Estimated by a model fitted to DFT

Crystal	Symmetry	System	Method	Remark	Result
monoclinic HfO2	-	complex of a missing Hf atom and a missing Hf atom	surrogate HSE06	shallow levels aren't counted	E_c − ε(4-/8-) 2.83 eV
baddeleyite (ZrO2)	-	complex of an O antisite on the Zr site and substitutional F on the O site	estimated HSE06	shallow levels aren't counted	E_c − ε(2-/3-) 1.21 eV
C-type Y2O3	-	complex of substitutional P on the Y site and substitutional P on the O site	estimated HSE06	shallow levels aren't counted	E_c − ε(7+/5+) 4.37 eV
α-Al2O3	-	complex of substitutional Sn on the Al site and substitutional S on the O site	ML-HSE06	shallow levels aren't counted	E_c − ε(3+/1+) 7 eV
cubic BAs	-	complex of interstitial Na and a missing B atom	ML-predicted HSE06	shallow levels aren't counted	E_c − ε(0/1-) 1.3 eV
rutile SnO2	P4_2/mnm	complex of interstitial Cl and substitutional C on the O site	surrogate HSE06	shallow levels aren't counted	E_c − ε(1+/0) 0.46 eV
sinoite (Si2N2O)	-	complex of interstitial Mn and substitutional P on the N site	ML-HSE06	shallow levels aren't counted	E_c − ε(3+/2+) 6.26 eV
4H-SiC	P63mc	Be on Si's site next to Zn on Si's site	ML-HSE06	shallow levels aren't counted	E_c − ε(2-/3-) 1.56 eV